ML estimates for materials that may not exist

According to ML-r²SCAN, a NbGa3/InP(001) Schottky contact has an interface energy of 0.9 J/m².